| Compound | Space group | Method | Bulk elastic modulus [GPa] |
|---|---|---|---|
| Al7Cu3SiSbTe3Se6 | P21/m | ML-DFT (r2SCAN) | 30.0 |
| Cs2CuO2 | P6/mmm | ML-r2SCAN+U | 25.6 |
| LaPd2Pb | Pmma, orthorhombic | ML-DFT (r2SCAN) | 74 |
| Y2Ni2Hg | Pnma, orthorhombic | ML-DFT (r2SCAN) | 87 |
| ScSiCl5 | P21/m | ML-DFT (r2SCAN) | 8.1 |
| AgTeSe2 | I4/mmm | ML-DFT (r2SCAN) | 66 |
| CsZr2As3 | P-3m1 | ML-r2SCAN+rVV10 | 60 |
| Sc3Mg2Cu | P4/mmm, tetragonal | ML-DFT (r2SCAN) | 60 |